However they are worded, all statements below give machine-learned estimates of the named method's results, not calculations or measurements. Some random noise has been added.

In ML-predicted r2SCAN, the segregation energy per atom (most stable interface position minus a position inside the semiconductor) associated with an extra Pd atom between lattice sites in the interfacial region of amorphous Sc0.9Hf0.1O1.55/Si(001) (remark: an idealized interface; a learned potential made the glass) is 0.0 eV.
According to ML-predicted r2SCAN, the best-site segregation energy (interface minus semiconductor interior) for an interface between Hf2Cu (relaxed from COD 1524980) and SiGe(110) containing substitutional Bi on the Si site (remark: an idealized interface) equals -1.12 eV.
The ML-predicted r2SCAN value of the segregation energy per dopant atom for a single Zr interstitial at the boundary between Si(111) and a film of YS (remark: an idealized interface) is -2.4 eV.
Next is Cu at an interstitial site at the junction of ErAs and SiGe(001) (remark: an idealized interface), where ML-predicted r2SCAN puts the best-site segregation energy at -2.8 eV.
Next is Se at a site normally held by Si placed at the LaGe-on-Si(001) interface (remark: an idealized interface), where ML-predicted r2SCAN puts the segregation energy (final minus initial energy as the dopant leaves the semiconductor interior for the best interface site) at -3.35 eV.
For the Se-on-Si substitution at the junction of amorphous Zr0.6Tm0.4O1.54N0.17 and Si(001) (remark: an idealized interface; a learned potential made the glass), the interface segregation energy at the ML-predicted r2SCAN level of theory is -2.59 eV.
In ML-predicted r2SCAN, the segregation energy associated with the Ga/Si(110) heterointerface hosting an extra Ti atom between lattice sites (remark: an idealized interface) is -2.4 eV.
Evaluating the interface segregation energy (referenced to the dopant inside the semiconductor, negative if the best interface site attracts it) for an interstitial Cl atom located at the Si(001)/Zr3In boundary (remark: an idealized interface) with ML-predicted r2SCAN gives -4.8 eV.
